Surrogate-model predictions

Fm-3m HgPo(100) on P-3m1 Ag2BaS2(0001); estimated r²SCAN+rVV10 (remark: this method failed a lab check: work of separation); work of separation: 0.75 J/m²
cubic Pd$_{13}$Te$_3$(111)/cubic ZrB$_{12}$(111) stack; estimated r²SCAN+rVV10; work of separation: 3.53 J/m²
rhombohedral NaHoS$_2$(10-14)/trigonal Sm$_2$O$_2$Se(01-11) stack; estimated r²SCAN+rVV10; work of separation: 0.92 J/m²
cubic Fe$_3$Al(100)/orthorhombic Pd$_2$B(010) stack; estimated r²SCAN+rVV10; work of separation: 3.9 J/m²
P63/mmc Ta2AlC(0001) on F-43m AlAs(111)B; estimated r²SCAN+rVV10 (remark: this method failed a lab check: work of separation); work of separation: 3.46 J/m²
cubic ScPd$_3$(111)/tetragonal Ti$_5$Si$_4$(001) stack; estimated r²SCAN+rVV10; work of separation: 3.33 J/m²
tetragonal Cr$_5$B$_3$(101)/tetragonal AlGaAs$_2$(001) [zincblende (100)] stack; estimated r²SCAN+rVV10 (remark: this method failed a lab check: work of separation); work of separation: 3.08 J/m²
orthorhombic HfSi(001)/tetragonal Gd$_2$BiO$_2$(101) stack; estimated r²SCAN+rVV10; work of separation: 1.93 J/m²
orthorhombic Cu$_2$SnTe$_3$(101)/tetragonal Sn(101) stack; estimated r²SCAN+rVV10; work of separation: 0.71 J/m²
tetragonal TaMoN(001)/hexagonal Ti$_3$SiC$_2$(0001) stack; estimated r²SCAN+rVV10; work of separation: 3.58 J/m²
cubic NiSi$_2$(111)/orthorhombic Ag$_3$PS$_4$(010) stack; estimated r²SCAN+rVV10 (remark: this method failed a lab check: work of separation); work of separation: 1.17 J/m²
orthorhombic YSi(001)/cubic Ir(111) stack; estimated r²SCAN+rVV10; work of separation: 3.82 J/m²
tetragonal Nb$_5$Te$_4$(100)/cubic SrTe(100) stack; estimated r²SCAN+rVV10 (remark: this method failed a lab check: work of separation); work of separation: 0.17 J/m²
orthorhombic Y$_3$Ge$_4$(001)/orthorhombic ZrTe$_5$(010) stack; estimated r²SCAN+rVV10; work of separation: 0.94 J/m²
cubic LaMg(110)/cubic ScPtSb(110) stack; estimated r²SCAN+rVV10 (remark: this method failed a lab check: work of separation); work of separation: 2.06 J/m²
Fm-3m KF(100) on C2/m AlNbO4(001); estimated r²SCAN+rVV10; work of separation: 0.55 J/m²
Fm-3m NdS(100) on P42/mnm GeO2(100); estimated r²SCAN+rVV10 (remark: this method failed a lab check: work of separation); work of separation: 1.52 J/m²
tetragonal MgF$_2$(110)/tetragonal CdZnTe$_2$(112) [zincblende (110)] stack; estimated r²SCAN+rVV10; work of separation: 0.53 J/m²
Pnma TiSi(110) on I4/mmm ZrAl3(001); estimated r²SCAN+rVV10; work of separation: 2.42 J/m²
Fddd RuAl2(001) on Pnnm InS(100); estimated r²SCAN+rVV10; work of separation: 1.12 J/m²
film of Ti(0001) on MoB(112); estimated r²SCAN+rVV10 (remark: this method has passed no lab check, and failed one on pairs that react); work of separation: 5.15 J/m²
hexagonal CuS(0001)/cubic NbN(100) stack; estimated r²SCAN+rVV10; work of separation: 1.77 J/m²
cubic TmAu(100)/rhombohedral Al$_2$O$_3$(0001) stack; estimated r²SCAN+rVV10 (remark: this method failed a lab check: work of separation); work of separation: 2.25 J/m²
P-3m1 Sc2C(01-11) on Cmcm FeAl6(100); estimated r²SCAN+rVV10; work of separation: 2.41 J/m²
hexagonal Dy(10-10)/tetragonal WB(001) stack; estimated r²SCAN+rVV10; work of separation: 3.72 J/m²
tetragonal Ti$_5$Te$_4$(100)/tetragonal Ti$_4$O$_5$(101) stack; estimated r²SCAN+rVV10; work of separation: 1.37 J/m²
film of Pd(111) on zinc blende-type SiC(110); estimated r²SCAN+rVV10 (remark: this method failed its lab check); work of separation: 3.8 J/m²
cubic K$_2$PdCl$_6$(111)/hexagonal BN(0001) stack; estimated r²SCAN+rVV10; work of separation: 0.32 J/m²
Cmc21 BaMgF4(010) on P63/mmc SrCuAs(10-10); estimated r²SCAN+rVV10; work of separation: 0.43 J/m²
I4/mmm CaO2(001) on P3121 Te(10-10); estimated r²SCAN+rVV10; work of separation: 0.27 J/m²
Fm-3m TaC(100) on P42/mnm NiF2(110); estimated r²SCAN+rVV10 (remark: this method failed a lab check: work of separation); work of separation: 1.39 J/m²
cubic Pd$_3$Sn(111)/orthorhombic SrCO$_3$(001) stack; estimated r²SCAN+rVV10 (remark: this method failed a lab check: work of separation); work of separation: 0.49 J/m²